Estimates, from a fitted model

For each compound: ML-estimated relative permittivity; ML-estimated Debye θ [kelvins]; ML-estimated thermal conductivity κ [W m⁻¹ K⁻¹]
ZnSPt₂O₆ | 8.0 280 4.04
ZnCuAsF₉ | 4.68 280 1.98
Mn₇GeO₁₂ (I-4c2) | 15.2 520 4.04
Sr4YB3S10 | 10.6 290 0.95
SrHf₀.₉Ti₀.₁O₃ | 33.8 480 3.89
KLaP₄O₁₂ | 6.9 420 2.38
NaNbZnO₄ | 13.0 430 1.76
Y(IO3)3 | 12.8 260 1.30
CeCaS₃ | 16.6 300 1.84
NaI₀.₉Mn₀.₁ | 7.6 170 1.02
Ag₀.₁Cu₀.₉I | 6.7 160 0.89
Li₂MgPtS₄ | 11.9 320 2.56
BaSrAl₄O₈ | 11.6 470 2.46
Ba0.94K0.06O2 (I4/mmm) | 13.7 310 1.64
Sr₂MnSe₂O₇ (P-42₁m) | 9.6 330 1.56
NdMn₂O₄ | 17.6 430 2.53
Ho₂Ti₂SiSnO₁₁ | 19.7 490 1.99
Sr₃Zn₂O₆ | 14.0 400 2.29
Rb₀.₃Cs₀.₇F | 7.8 190 0.72
CeTiVO₆ | 22.2 430 2.47
Al₀.₉₇In₀.₀₃N | 9.3 900 41.4
RuV2O7 | 13.4 380 3.88
CuY₅ON₃H₅I (C2/c) | 14.8 360 2.44
HfTiGe₂O₈ | 18.7 540 4.14